Properties predicted by machine learning (not simulated directly).

With ML-DFT (r2SCAN), we obtain for the largely disordered AgAl/alumina interface (remark: a learned potential made the glass; this method failed a lab check) an EWF of 3.74 eV.
Calculations on an antimony(01$\bar{1}$2) contact to monolayer MoSi$_{2}$N$_{4}$ with ML-r2SCAN+rVV10 with HSE06 band edges (remark: this method failed a lab check) yield a Schottky barrier height for electrons of 0.47 eV.
Calculations on Zn2Ag5Sn in Pbam with ML-r2SCAN+rVV10 yield a modulus of elasticity in shear of 22.3 GPa.
With ML-DFT (r2SCAN), we obtain for a Hf$_{2}$Ga/AlGaAs$_{2}$(110) Schottky junction an areal energy density of the interface of 0.49 J/m².
With ML-HSE06+D3, we obtain for Ag$_{2}$CdSiTe$_{4}$ in #12 a predicted bandgap energy of 1.01 eV.
With ML-r2SCAN+rVV10, we obtain for a (0001)-oriented surface of Cs$_{3}$Na$_{3}$Bi$_{7}$Te$_{14}$ in #156 a surface energy γ of 0.24 J/m².
Calculations on a neutral O vacancy in TeSc2O in Cmmm (O-rich) with ML-DFT (r2SCAN) yield an energy of formation of 6.43 eV.
Calculations on Se-Te-Ge-Sb glass (32 at.% Te, 18 at.% Ge and 17 at.% Sb, balance Se) with an ML model of a learned potential yield a mass density (ρ) of 5.04 g/cm³.
Calculations on a rhodium ditelluride contact to monolayer zirconium disulfide with ML-r2SCAN+rVV10 yield a work per unit area to rigidly separate the interface of 0.28 J/m².
Calculations on bilayer ZnC4H2O4(H2O)2 with ML-r2SCAN+rVV10 (remark: this method failed a lab check) yield a separation energy per unit area of 0.621 J/m².
With an ML model of the study of adsorption in HSE06 (starting from r2SCAN's structures), we obtain for a (100)-oriented surface of Ba$_{2}$InTaO$_{6}$ in #225 an E$_{ads}$ of CO (HSE06) of -0.55 eV.
With ML-DFT (r2SCAN), we obtain for Na$_{2}$AlIn$_{3}$P$_{18}$ in #4 an orientation-averaged linear expansion coefficient α(300 K) of 11.2 ppm/K.
With ML-hybrid DFT (HSE06), we obtain for CaB2C2 in I4/mcm a predicted bandgap energy of 0.92 eV.
With ML-r2SCAN with HSE06's shift, we obtain for Te-S glass (23 at.% S, balance Te) (remark: a learned potential made the glass; this method failed a lab check) a predicted E$_{Tauc}$ of 0.55 eV.
With ML-r2SCAN, quasi-harmonic to first order, we obtain for trigonal LaGeAlO5 in P31 a mean linear thermal expansion coefficient at room temperature from r2SCAN of 4.6 ppm/K.
Calculations on a (11$\bar{2}$0)-oriented surface of NaCoSn$_{4}$P$_{2}$Pd in #175 with ML-RPBE yield a RPBE-calculated hydrogen adsorption energy ΔE_H* of -0.19 eV.